Estimates for ideal, clean interfaces

According to estimated r2SCAN+rVV10, cubic YH$_2$ (111) grown on cubic Ba$_3$SnO (111) has a work of separation of 1.47 J/m².
According to estimated r2SCAN+rVV10, TiSi$_2$ (010) (Cmcm) grown on tetragonal W$_5$Si$_3$ (110) has a work of separation of 4.05 J/m².